Surrogate-model predictions

Compound	Functional	Remark	Work of separation [J/m²]
Te2SO7 (010) [Pmn21] on top of Ca4As2O (001) [I4/mmm]	surrogate r2SCAN+rVV10	-	0.3
I41md NbAs(101) on I4/mcm Ta2Si(101)	surrogate r2SCAN+rVV10	-	3.2
Ba2BiSbO6 (01-12) [R-3] on top of MgSiAs2 (001) [I-42d]	surrogate r2SCAN+rVV10	-	1.4
Im-3m Cr(100) on R-3m Ba3Nb2O8(0001)	surrogate r2SCAN+rVV10	this method failed a lab check: work of separation	0.5
Ta3N5 (110) [Cmcm] on top of InPO4 (011) [Cmcm]	surrogate r2SCAN+rVV10	-	1.5
Im-3m W(100) on Fm-3m BaF2(111)	surrogate r2SCAN+rVV10	this method failed a lab check: work of separation	1.1
AuSn (10-10) [P63/mmc] on top of HfTe3 (001) [P21/m]	surrogate r2SCAN+rVV10	-	0.6
Y2Si2O7 (010) [C2/m] on top of AlTaO4 (010) [Pbcn]	surrogate r2SCAN+rVV10	-	1.8
NbAs (103) [I41md] on top of KDyS2 (0001) [R-3m]	surrogate r2SCAN+rVV10	this method failed a lab check: work of separation	0.3
V3Si (100) [Pm-3n] on top of Pd (111) [Fm-3m]	surrogate r2SCAN+rVV10	-	4.9
Nb (110) [Im-3m] on top of HfW2 (110) [Fd-3m]	surrogate r2SCAN+rVV10	-	4.7
MoO2 (100) [P21/c] on top of La (0001) [P63/mmc]	surrogate r2SCAN+rVV10	-	2.6
W2B (211) [I4/mcm] on top of Co (0001) [P63/mmc]	surrogate r2SCAN+rVV10	-	5.1
LuMg (111) [Pm-3m] on top of Nb2GaC (0001) [P63/mmc]	surrogate r2SCAN+rVV10	-	3.2
W (100) [Im-3m] on top of TaSb2 (20-1) [C2/m]	surrogate r2SCAN+rVV10	-	3.1
BaBiO3 (111) [C2/m] on top of MgH2 (110) [P42/mnm]	surrogate r2SCAN+rVV10	-	2.2